Estimates, from a fitted model

# ML-estimated total thermal conductivity [W/m·K]; ML-estimated Debye temperature [K]; ML-estimated elastic modulus [GPa]; ML-estimated formation enthalpy [eV/atom]; ML-estimated volume per atom [Å^3]
Li2 O6 W1 Zr1: 3.40 500 177 -2.77 10.68
Bi1 K1 Si1: 2.15 190 39.3 -0.24 32.1
La4 S3: 11.8 240 85 -2.02 26.7
ErAsSe4: 1.37 200 45.3 -0.88 25.6
ScSiTe3: 1.81 190 42.7 -0.80 29.8
Eu4 O18 Sr3 Y6: 2.69 420 170 -3.66 14.36
C2 Ni1: 37.1 630 256 0.33 8.27
Dy2Se3: 1.48 230 83 -2.10 25.4
O8 Pt1 Si2 Y2: 4.25 500 188 -3.10 12.22
S7 Sb6 Se9 Sm2 Zr2: 0.75 220 52 -0.95 25.2
Pt1 Sb3: 5.4 240 122 -0.41 25.2
F4GaNa: 3.68 370 59 -3.01 12.54
Cd2 Na3 O4: 3.21 340 78 -1.42 14.38
SNi0.06Pd1.94As: 9.2 220 76 -0.42 16.62
RbAg5Te3: 0.193 140 29.9 -0.34 26.7
RbSbSeI2Cl4: 0.476 130 15.4 -0.85 33.6
O8 S3 Sr2: 2.08 320 50 -2.19 14.79
La1 Rb1 Te4: 0.92 170 38.5 -1.14 37.2
Ba3 Ga1 Sb3: 0.86 180 45.6 -1.03 37.5
In3 Pt1: 14.2 210 97 -0.41 21.9
Ni1 P4 Sn3: 15.4 310 103 -0.20 20.2
Cs1 F3 Zn1: 2.01 270 58 -2.86 17.15
Ce1 K1 O5 Sc2: 2.98 490 165 -3.55 13.73
Ag5SnP3: 5.8 200 67 -0.03 18.97
Tl0.94K0.06AsS2: 0.80 160 24.4 -0.30 25.9
Ba1 F4 Sr1: 3.56 310 72 -4.20 17.98
MgTe0.05S0.95: 4.30 500 111 -1.70 18.46
Sc0.3Ga0.7N: 12.8 570 214 -1.06 12.05
Ca0.52Sr0.48F2 [Fm-3m]: 4.49 420 93 -4.24 14.96
B1 Bi1 Cl2 Te1: 0.86 150 25.7 -0.59 26.8
ZrNbPd: 21.4 260 129 -0.41 18.24
Bi3 O7 Ta1: 0.97 290 120 -1.85 14.67